Estimates, from a fitted model

For each compound: ML-estimated band gap energy [eV]; ML-estimated highest phonon frequency [THz]
Mg₁.₅Zn₀.₅NF = 4.02 19
MnFe₀.₀₃Al₁.₉₇O₄ = 4.56 23
Bi6 Br1 Cu3 S10 = 0.76 9.1
Ni₀.₀₄Sb₁.₉₆S₃ (No. 62) = 1.63 10.0
Co1 In5 S8 = 1.40 11
Na2HgGeSe4 = 2.09 8.9
Sr₀.₀₆Eu₁.₉₄SiSe₄ = 1.99 11
LaLuN2 = 1.42 13
ZnW0.4Mo0.6O4 = 3.47 28
Cd1 Pb1 S4 Sr1 (No. 40) = 2.11 10
Ag4 Ge3 Mg10 S18 = 3.05 13
Ca₀.₁Mg₀.₉O = 7.33 17
Al₀.₉₃Fe₁.₀₇O₃ = 2.29 22
Hg₀.₄₈Zn₀.₅₂Te = 0.69 5.4
Ba5 Hg1 Mn2 O14 W2 = 2.29 24
La3GaSe6 = 1.75 7.3